Estimates, from a fitted model

# ML-estimated high-frequency dielectric constant; ML-estimated Debye temperature [K]; ML-estimated energy gap [eV]
SrZnSi3S8, 4.78 310 3.88
SrEuAlO4, 3.93 470 3.42
GaAs0.95Ni0.05 (F-43m), 11.7 330 1.25
Mn2.9Fe0.1P2O8, 2.90 490 4.64
TaI5, 6.6 99 1.34
ordered SrBaGa6O11, 3.15 400 4.63
Ge2Sb2Se4S, 17.7 210 1.06
K8CeO6, 3.00 320 3.08
ZrNF, 5.2 510 3.14
K2FeCl5, 3.23 200 2.20
Zn0.69Fe0.31Se, 6.6 250 2.01
Y3Hf2Mn3P7O17, 3.68 420 3.21
Sm2MgIn2Si2O11, 3.37 470 4.91
K4SrGdF9, 1.98 300 8.43
Ba2ZnAs6, 11.6 250 0.82
GeNi2Se4Zn, 12.2 250 0.95
Fe0.7Cu0.3Cr2S4, 12.0 380 0.76
Lu2SeS6, 6.4 240 1.91
Cs2Sb4S7, 6.7 170 2.05
HfTl6Zn3Sn3Se14, 8.3 160 1.43
KZn4Sb3, 12.4 160 0.39
TbFeS3, 9.8 310 0.78
K3GaP2S8, 3.91 220 3.12
Cu0.02Ag0.03HfSe2, 9.1 190 1.16
In3RbS5, 5.4 210 2.48
Sr2CuO2F2, 4.04 390 2.13
La2Cu5Ge2S10, 7.0 310 2.20
LiCr0.01Al0.99Se2, 4.48 280 3.80
Na3CeP2S8, 4.06 260 2.48
BeZr2F10, 2.16 430 8.64
Al1.977Fe0.028Si0.985Ge0.01O5, 2.65 840 6.58
NaMg2ReN4, 4.74 450 2.84